crystal & symmetry & method & result \\
\hline
Al$_{8}$Bi$_{4}$Ca$_{3}$Ba$_{9}$O$_{30}$ & P1, #1 & ML-HSE06, on the structure from r2SCAN+U & electronic dielectric constant 3.48 \\
SnIrSe & P2$_{1}$/c, #14 & ML-r²SCAN & electronic dielectric constant 19.3 \\
Lu2V2Ag2Te4O17 & P-1 & ML-PBE0 & electronic dielectric constant 4.05 \\
Ti$_{3}$Lu$_{4}$O$_{12}$ & Pc, #7 & ML-r²SCAN & electronic dielectric permittivity ε$_{el}$ (r2SCAN meta-GGA) 4.93 \\
Tb2CBr2 & R-3m & ML-HSE06 & electronic dielectric constant 6.60 \\
YAsO$_{3}$ & Pc, #7 & ML-r²SCAN & electronic dielectric permittivity ε$_{el}$ (r2SCAN meta-GGA) 3.73 \\
Ag$_{6}$TaScK$_{2}$S$_{8}$ & P-3m1, #164 & ML-r²SCAN & electronic dielectric permittivity ε$_{el}$ (r2SCAN meta-GGA) 6.13 \\
GeS & P212121 & ML-HSE06 & electronic dielectric constant 9.4 \\
MnSc2Se2S2 & Imma & ML-r2SCAN and r2SCAN+rVV10 & electronic dielectric constant 7.75 \\
OsCoBaO$_{6}$ & P-3m1, #164 & ML-HSE06 & electronic dielectric constant 5.29 \\
AlBS$_{3}$ & R-3c, #167 & ML-HSE06 & electronic dielectric constant 5.88 \\
Ti$_{3}$Bi$_{2}$O$_{9}$ & P3c1, #158 & ML-r2SCANh & electronic dielectric constant 5.91 \\